# Predictions of a model fitted to DFT (not simulated directly)

[ML-r²SCAN] MnLi₄Se₄ (I-42m, no. 121): plasma frequency = 1.61 eV
[ML-r²SCAN] Li5ScCl8 (Cmmm), (010) surface: surface energy = 0.19 J/m²
[ML-r2SCAN+rVV10] amorphous Al69Ti23Mg8 oxide (remark: a learned potential made the glass): formation energy = -3.24 eV/atom
[ML-r2SCAN+U] RuCoAgO₄ (Imma, no. 74), at 300 K: isotopically pure lattice thermal conductivity = 5.9 W/(m K)
[ML-r2SCAN+U and HSE06] Li₂TeBr₄ (Cmmm, no. 65): static dielectric constant = 15.7
[ML-HSE06] GaInO₃ (P6₃/mmc, no. 194), H interstitial defect (remark: further charges may be stable): transition level above valence band (+1/0) = 3.30 eV
[ML-r²SCAN] Ga₂O₃-In₂O₃-TeO₂-SnO₂ glass (molar ratio 45.2:13.5:20.6:20.6) (remark: a learned potential made the glass): static dielectric constant = 13.2
[ML-r2SCAN+rVV10 with HSE06 band edges] Sn₂CdBeAs₄ (I-4, no. 82), Sn-site Ga (remark: further charges may be stable): transition level above valence band (0/-1) = 0.00 eV